Estimates for ideal, clean interfaces

- iron(100)/pentatungsten trisilicide (110) junction: estimated r2SCAN+rVV10 work of separation W_sep 4.53 J/m²
- titanium aluminide (101) on tantalum carbide (001): estimated r2SCAN+rVV10 (remark: this method has passed no lab check, and failed one on pairs that react) work of separation W_sep 2.73 J/m²
- Nb2B3(010)/zirconium dihydride (101) junction: estimated r2SCAN+rVV10 work of separation W_sep 3.35 J/m²
- holmium monotelluride (100)/barium molybdate (001) junction: estimated r2SCAN+rVV10 (remark: this method failed a lab check: work of separation) work of separation W_sep 0.77 J/m²
- P21/c Pt5Se4(001) on Fm-3m Pt(100): estimated r2SCAN+rVV10 work of separation W_sep 2.45 J/m²
- SrMg(100)/PtCoO2(0001) junction: estimated r2SCAN+rVV10 work of separation W_sep 4.65 J/m²
- Ir2Si(100)/thorium oxysulfide (001) junction: estimated r2SCAN+rVV10 (remark: this method failed a lab check: work of separation) work of separation W_sep 1.93 J/m²
- Pnma MoO3(100) on I-42d ZnSiAs2(110): estimated r2SCAN+rVV10 work of separation W_sep 0.68 J/m²
- gallium phosphide (110)/lanthanum copper oxysulfide (001) junction: estimated r2SCAN+rVV10 work of separation W_sep 0.98 J/m²
- P6/mmm SrPd5(10-10) on Fm-3m NaCl(100): estimated r2SCAN+rVV10 (remark: this method failed a lab check: work of separation) work of separation W_sep 0.47 J/m²
- bismuth(0001)/platinum digermanide (010) junction: estimated r2SCAN+rVV10 work of separation W_sep 0.73 J/m²
- RbO(001)/rhombohedral alumina(0001) junction: estimated r2SCAN+rVV10 work of separation W_sep 1.06 J/m²
- tungsten carbide (11-20)/niobium disilicide (0001) junction: estimated r2SCAN+rVV10 work of separation W_sep 4.35 J/m²
- Pt3Ge(211)/magnesium stannide (111) junction: estimated r2SCAN+rVV10 (remark: this method failed a lab check: work of separation) work of separation W_sep 2.31 J/m²
- Im-3m Fe(110) on Fm-3m PbSe(111): estimated r2SCAN+rVV10 (remark: this method failed a lab check: work of separation) work of separation W_sep 0.78 J/m²
- niobium disilicide (0001)/KHoS2(0001) junction: estimated r2SCAN+rVV10 (remark: this method failed a lab check: work of separation) work of separation W_sep 0.31 J/m²
- P63/mmc CuScO2(11-22) on Fm-3m CaS(100): estimated r2SCAN+rVV10 work of separation W_sep 1.66 J/m²
- BaAg5(0001)/barium magnesium tungstate (111) junction: estimated r2SCAN+rVV10 (remark: this method failed a lab check: work of separation) work of separation W_sep 1.58 J/m²
- Cmcm ZrSi2(001) on Pnma Ni2Ge(100): estimated r2SCAN+rVV10 work of separation W_sep 3.22 J/m²
- zirconium nitride (100)/yttrium monosilicide (111) junction: estimated r2SCAN+rVV10 work of separation W_sep 1.44 J/m²
- P63/mmc Cr2AlC(0001) on Pnma SrH2(100): estimated r2SCAN+rVV10 (remark: this method failed a lab check: work of separation) work of separation W_sep 2.01 J/m²
- PtCoO2(01-12)/trinickel diselenide (01-12) junction: estimated r2SCAN+rVV10 work of separation W_sep 1.33 J/m²
- silver(100)/cobalt triantimonide (110) junction: estimated r2SCAN+rVV10 (remark: this method failed a lab check: work of separation) work of separation W_sep 1.58 J/m²
- hafnium(0001) on vanadium carbide (110): estimated r2SCAN+rVV10 (remark: this method has passed no lab check, and failed one on pairs that react) work of separation W_sep 5.9 J/m²
- cadmium(0001) on tantalum(V) nitride (011): estimated r2SCAN+rVV10 (remark: this method failed its lab check) work of separation W_sep 0.78 J/m²
- FeNi(101)/cobalt monosilicide (100) junction: estimated r2SCAN+rVV10 work of separation W_sep 4.12 J/m²
- LaRu2(111)/magnesium(0001) junction: estimated r2SCAN+rVV10 work of separation W_sep 1.63 J/m²
- ruthenium(0001) on cobalt disilicide (111): estimated r2SCAN+rVV10 (remark: this method has passed no lab check, and failed one on pairs that react) work of separation W_sep 4.6 J/m²
- Pt3Sn(111) on zinc oxide (11−20): estimated r2SCAN+rVV10 (remark: this method failed a lab check: a work of adhesion's change between two substrates) work of separation W_sep 1.5 J/m²
- Pm-3m BaNbO3(110) on R-3m MoB2(10-14): estimated r2SCAN+rVV10 work of separation W_sep 1.54 J/m²
- Ce(111) on HfO2(101) (tetragonal zirconia structure): estimated r2SCAN+rVV10 (remark: this method failed a lab check: a work of adhesion's change between two substrates) work of separation W_sep 1.73 J/m²
- strontium chloride (110)/rhombohedral alumina(01-12) junction: estimated r2SCAN+rVV10 work of separation W_sep 0.6 J/m²